Estimates from a network trained on simulations for real and hypothetical materials

ML-r2SCAN+D3 run on Ge₂₃As₃₁Sb₁₃S₃₃ glass (at.%) (remark: a learned potential made the glass) finished: ΔE_form = 0.0 eV atom⁻¹
ML-r2SCAN meta-GGA run on Zr3Te8O22 (space group P-1) finished: incompressibility = 43 GPa